| compound | space group | case | theory | result |
|---|---|---|---|---|
| Ag4ScSr | F-43m | - | ML-r²SCAN | hydrostatic bulk modulus 69 GPa |
| RhNiZrSi2 | I-4m2 | - | ML-r²SCAN | highest plasma frequency 4.78 eV |
| Ga3GeAl2 | Pnma | - | ML-r²SCAN | states at Fermi level 0.302 per eV per atom |
| Al2Pd6Sb | P-62m | - | ML-r²SCAN | reflectance (650 nm) 53.8 % |
| CaTi2Nb4H24C12O17 | P-1 | - | ML-r2SCAN+rVV10 shifted to the HSE06 gap | birefringence at long wavelengths 0.159 |
| Ga2Si2O7 | Pm | - | ML-r²SCAN | elastic constant (C13) 46 GPa |
| C16H24I2N2Te4 | Cc | - | ML-r2SCAN+rVV10 shifted to the HSE06 gap | birefringence at 589 nm 0.47 |
| CoSrSb2O7 | Ama2 | - | ML-r2SCAN shifted to the HSE06 gap | birefringence at 589 nm 0.054 |
| ordered Sc0.25Ga0.75N | Cm | v_N^×, N-rich | ML-r²SCAN | unrelaxed formation energy 3.59 eV |
| AgCs5Sb2 | R-3m | - | ML-r2SCAN+rVV10 | hole mass (in the ab plane) 1.31 m_e |
| NiLi2Cl4 | Cmmm | - | ML-HSE06 | predicted least direct gap 4.66 eV |
| Y5NS4 | I4/mmm | - | ML-r²SCAN | reflectance (dip in reflectance) 10.8 % |